Properties predicted by machine learning for real and hypothetical materials.

- Ba5In4Te4O7 (Imm2), neutral O vacancy, O-rich: ML-r²SCAN E$_{f}$ 3.18 eV
- GaBa$_{2}$Ge$_{2}$ (Cmcm), $\mathrm{V_{Ge}}$[0], Ge-rich limit: ML-r²SCAN E$_{f}$ 1.33 eV